About these data: all values are estimated by a machine-learned model of the named method and are neither calculated nor measured. Some random noise has been added.

The work of separation after relaxation obtained with ML-predicted r2SCAN meta-GGA for the Au(111)/Pd-ended delafossite-type PdCoO2(0001) boundary decorated with O impurities at 4.2e14 cm⁻² (remark: not checked against measurements) is about 1.20 J/m².
ML-predicted r2SCAN meta-GGA predicts the relaxed work of separation (impurity left on the energetically preferred surface) for W(110) on rock salt-type MgO(001) with Si impurities at 1.0e15 cm⁻² between them (remark: not checked against measurements) to be 0.3 J/m².
Within ML-predicted r2SCAN+rVV10, the relaxed work of adhesion for Ru(0001) bonded to rutile-type OsO2(110) with 3.3 atoms/nm² of F in between (remark: this method has passed no lab check, and failed one on pairs that react) comes to 1.7 J/m².
[ML-predicted r2SCAN+rVV10] The interfacial work of separation (both surfaces relaxed, impurity retained by the one that binds it more strongly) for the Pt(001)/wolframite-type InTaO4(010) junction incorporating H at 1/2 monolayer coverage (remark: this method failed a lab check: a work of adhesion's change between two substrates) is about 1.01 J/m².
The impurity-modified work of separation that ML-predicted r2SCAN+rVV10 assigns to N-ended ε-Fe2N-type Ta2N(-12-11) coated with Ta(110), with O at a dose of 8.8e14 cm^-2 at the boundary (remark: this method has passed no lab check, and failed one on pairs that react) is 2.55 J/m².
For reference, the ML-predicted r2SCAN+rVV10 relaxed work of separation (cost per unit area of detaching the film, with the impurity on the more favourable face) for Ir(001) on wurtzite-type ZnO(10-10) with H at 1/4 monolayer coverage between them (remark: this method failed a lab check: a work of adhesion's change between two substrates) is about 1.7 J/m².
Question: For the Pb(111)-on-X1 oxyorthosilicate-type La2SiO5(100) interface carrying 1.2e15 atoms/cm² of C (remark: not checked against measurements), what is the relaxed work of separation (cost per unit area of detaching the film, with the impurity on the more favourable face) in ML-predicted r2SCAN meta-GGA? Answer: 0.2 J/m².
In the case of the Pd(111)/ZrO2(-111) (baddeleyite type) junction incorporating F at 3.0 atoms per nm² (remark: not checked against measurements), the work of separation from ML-predicted r2SCAN meta-GGA is 1.18 J/m².
What does ML-predicted r2SCAN+rVV10 give for the interfacial work of separation (both surfaces relaxed, impurity retained by the one that binds it more strongly) of the interface between Tl(0001) and rutile-type MgF2(101) containing B at a coverage of 1/2 ML (remark: this method failed a lab check: a work of adhesion's change between two substrates)? about 0.30 J/m².
The film-substrate work of separation (including relaxation, with the impurity remaining on the surface where it is more stable) for an overlayer of Cr(110) on rock salt-type MgO(001) with H at 0.17 monolayer coverage at the buried interface (remark: not checked against measurements), according to ML-predicted r2SCAN meta-GGA, is about 0.9 J/m².
In this work, the film-substrate work of separation (including relaxation, with the impurity remaining on the surface where it is more stable) for scheelite-type HfGeO4(001) covered first with an amount of F equivalent to 1.30 ML and then with Sn(100) (remark: this method failed a lab check: a work of adhesion's change between two substrates) at the ML-predicted r2SCAN+rVV10 level is 0.6 J/m².
What does ML-predicted r2SCAN meta-GGA give for the interfacial work of separation (both surfaces relaxed, impurity retained by the one that binds it more strongly) of the Pt(001)/delafossite-type PtCoO2(01-12) interface after the addition of a sheet density of 4.3e14 Ti atoms per cm² (remark: not checked against measurements)? 2.0 J/m².
Here the relaxed work of separation for the Pd(111)/olivine-type BeAl2O4(100) stack with 11.1 atoms of S per square nanometre between the layers (remark: not checked against measurements) is given by ML-predicted r2SCAN meta-GGA as about 0.27 J/m².
